Machine-learning estimates, not calculations

Compound & Space group & Case & Theory & Result \\
\hline
SiC & F-43m & vacancy-assisted O on C sites (with V_C) in charge state 0, 3C & estimated r2SCAN & migration barrier 4.02 eV \\
HfO2 & - & N in interstitial configuration carrying total charge +3, monoclinic & estimated r2SCAN & kinetic barrier to long-range diffusion 1.9 eV \\